ML estimates for known or invented materials (not calculations)

crystal; symmetry; functional; spectral reflectance R(λ) at 550 nm [%]
AlCu4GaRh16; C2/m; ML-r²SCAN; 74.5
Bi5Sc; Cmmm; ML-r2SCAN+rVV10; 69.3
Mg5Pd2Ag; Pbam; ML-r²SCAN; 72.6
NpTe; Fm-3m; ML-r²SCAN; 30.6
La3Sc3Zn4Ga2Rh6; C2/m; ML-r²SCAN; 52.9
CNP2Zr4; P-3m1; ML-r²SCAN; 46.0
In12Ni10Sc5Y3; P-3; ML-r²SCAN; 53.5
Ge5Lu2Y3; Cmcm; ML-r²SCAN; 46.0
ScIn3Ga16Cu4Si8; Amm2; ML-r²SCAN; 72.4
Al3Au6Zn5Zr6; I-4; ML-r²SCAN; 54.4
Ba2PdRh2SrW18; C222; ML-r²SCAN; 53.2
AuCr2F; R3m; ML-r²SCAN; 47.2